{"formula": "Mg₂HfSbO₆", "sg": "P1", "case": "at 300 K", "xc": "ML-r²SCAN+U", "heat capacity weighted anharmonic linewidth percent of frequency": 2.32}
{"formula": "FrK2PtO2", "sg": "Pnnm", "case": "at 300 K", "xc": "ML-r²SCAN+U", "heat capacity weighted anharmonic linewidth percent of frequency": 5.41}
{"formula": "BaMg₂P₂O₈", "sg": "R3̄", "case": "at 300 K", "xc": "ML-r²SCAN", "heat capacity weighted anharmonic linewidth percent of frequency": 1.67}
{"formula": "AgBiCr₄Se₈", "sg": "F4̄3m", "case": "at 300 K", "xc": "ML-r²SCAN", "heat capacity weighted anharmonic linewidth percent of frequency": 1.13}
{"formula": "CeScTe₃", "sg": "Pnma", "case": "at 300 K", "xc": "ML-r²SCAN", "heat capacity weighted anharmonic linewidth percent of frequency": 2.20}
{"formula": "NaTa₃O₈", "sg": "C2/c", "case": "at 300 K", "xc": "ML-r²SCAN", "heat capacity weighted anharmonic linewidth percent of frequency": 2.77}
{"formula": "CuAs₇PS₇Cl", "sg": "P1̄", "case": "at 300 K", "xc": "ML-r²SCAN+rVV10", "heat capacity weighted anharmonic linewidth percent of frequency": 2.47}
{"formula": "Ba5CaS6", "sg": "C2/m", "case": "at 300 K", "xc": "ML-r²SCAN+rVV10", "heat capacity weighted anharmonic linewidth percent of frequency": 2.70}
{"formula": "C₁₅H₁₈O₅", "sg": "P2₁", "case": "at 300 K", "xc": "ML-r²SCAN", "heat capacity weighted anharmonic linewidth percent of frequency": 5.36}
{"formula": "BaScAg₂BiS₅", "sg": "P1̄", "case": "at 300 K", "xc": "ML-r²SCAN", "heat capacity weighted anharmonic linewidth percent of frequency": 7.90}
{"formula": "LiGaAl4S8", "sg": "P-42m", "case": "at 300 K", "xc": "ML-r²SCAN", "heat capacity weighted anharmonic linewidth percent of frequency": 0.75}
{"formula": "BaPdTiSe₄", "sg": "Cm", "case": "at 300 K", "xc": "ML-r²SCAN", "heat capacity weighted anharmonic linewidth percent of frequency": 4.19}
{"formula": "Mg₆BeZnSe₈", "sg": "P4̄3m", "case": "at 300 K", "xc": "ML-r²SCAN+rVV10", "heat capacity weighted anharmonic linewidth percent of frequency": 0.71}
{"formula": "BaY₂Sc₂MnBS₁₀", "sg": "R3", "case": "at 300 K", "xc": "ML-r²SCAN", "heat capacity weighted anharmonic linewidth percent of frequency": 3.25}
{"formula": "MgAl₂Te₄", "sg": "P4/nbm", "case": "at 300 K", "xc": "ML-r²SCAN+rVV10", "heat capacity weighted anharmonic linewidth percent of frequency": 0.98}
{"formula": "Sr3ZnF8", "sg": "I4/mmm", "case": "at 300 K", "xc": "ML-r²SCAN", "heat capacity weighted anharmonic linewidth percent of frequency": 5.42}